1. F-43m CdSe(100) on I41/amd CaCrO4(100): ML-r2SCAN+rVV10 (remark: this method failed a lab check) work of separation 0.41 J m-2
2. amorphous Ni70Ca30 oxynitride with 27% N: ML-r2SCAN+rVV10 (remark: a learned potential made the glass) mass density 4.68 g cm⁻³
3. C10H6OMo2 [P212121]: ML-r2SCAN+rVV10 mh* 6.9 m_0
4. Ba3Ag2Mg2 [I4/mmm], (112) surface: ML-r²SCAN workfunction 2.48 eV
5. Au2In3Hf2F15 [P-1, #2]: ML-HSE06 estimated band gap 1.67 eV
6. KTa0.5Sb0.5O3/KTaO3 on PrScO3(001): an ML model of a dielectric-dependent hybrid + SOC (remark: this method failed a lab check) conduction band lineup (second layer measured from the first layer) -0.72 eV
7. CdCu2SiTe4 [I-42m, #121], lithium incorporated on the cadmium sublattice, at the chemical potential limit most favorable to the defect: ML-r2SCAN+rVV10 with HSE06 band edges (remark: further charges may be stable) defect formation energy E^f for a mid-gap Fermi level -0.11 eV
8. Mn12Ho(100) surface [I-4m2, #119]: ML-r²SCAN r²SCAN adsorption energy of H -0.82 eV
9. In3Pd2Ba [P6/mmm, #191]: ML-r2SCAN, quasi-harmonic to first order αV/3 at room temperature (r2SCAN) 17.8 ×10⁻⁶ K⁻¹
10. Al9Pd2Ca3 [Immm, #71]: ML-r²SCAN estimated band gap 0.00 eV
11. P4Ir2AuSN [R-3m, #166]: ML-optB86b-vdW estimated band gap 0.41 eV
12. Pd8TiGe2 [C2/m, #12]: ML-r²SCAN ωp 3.27 eV